Within ML-r²SCAN, a (101) slab of Cu$_{2}$PdTe$_{4}$ (Imma, No. 74) is found to have a surface energy of 0.35 J m⁻².
Within ML-r²SCAN, a (100) slab of V$_{8}$MoNb$_{2}$ (C2/m, No. 12) is found to have a surface energy of 2.60 J m⁻².